Calculated results with some random noise added

1. polar orthorhombic HfO2, Sc substituting for Hf immediately neighbouring the Ta-on-Hf substitution: approximate HSE06 (remark: some electrons of Sc_Hf–Ta_Hf(-5) may be the host's own; Sc_Hf–Ta_Hf(-5) may not be converged; some electrons of Sc_Hf–Ta_Hf(-6) may be the host's own; Sc_Hf–Ta_Hf(-6) may not be converged) position of the -5/-6 level above the VBM 5.87 eV
2. wurtzite AlN, Be on Al's site next to Y on Al's site: approximate HSE06 ε(0/-1) − E_V 1.13 eV